Approximate values from a learned model for possibly hypothetical materials

ML-r2SCAN run on Sc4HfN5 [R3], (0001) surface finished: surface energy per unit area = 2.81 J/m²
ML-r2SCAN run on cubic LiZnCo2 [Fm-3m, No. 225], (211)-oriented surface finished: surface energy per unit area = 1.33 J/m²